Estimated by a model fitted to DFT

Within estimated HSE06, In occupying one Hf site adjacent to Y on the Hf sublattice in ferroelectric orthorhombic HfO2 is found to have a binding energy for all-neutral constituents of 0.75 eV.

Within estimated HSE06, a nearest-neighbor pair of interstitial N and Be at an Al site in α-Al2O3 is found to have a binding energy for Be_Al(-1) + N_i(+2) → Be_Al–N_i(+1) of 2.17 eV.

A nearest-neighbor pair of a Li atom at an interstitial site and interstitial Co in c-Si was studied in ML-estimated HSE06, where its binding energy of the neutral pair equals 0.27 eV.

Ag on Ga's site next to Fe on Ga's site in wurtzite GaN (P63mc) was studied in ML-predicted HSE06, where its stabilization energy of the pair in Ag_Ga(-2) + Fe_Ga(0) → Ag_Ga–Fe_Ga(-2) equals 0.11 eV.

A single Zn atom replacing Hf and Ti on the Hf sublattice on neighbouring sites in HfZrO4 (Pc) (an ordered alloy) was studied in ML-HSE06, where its binding energy (attraction positive) for Ti_Hf(0) + Zn_Hf(-2) → Ti_Hf–Zn_Hf(-2) equals 0.28 eV.

Within surrogate HSE06, C on the O sublattice directly beside one C atom in an interstitial position in α-quartz SiO2 is found to have a binding energy (Fermi level at the conduction band's bottom) of -1.51 eV.

A missing In atom beside Al substituting for In in InGaZnO4 (P2/m) (an ordered alloy) was studied in estimated HSE06, where its binding energy with pair and constituents neutral equals 0.36 eV.

One Sc atom in place of a host Al atom with P on the N sublattice as its nearest neighbour in wurtzite AlN was studied in ML-estimated HSE06, where its E_B (neutral) equals -0.1 eV.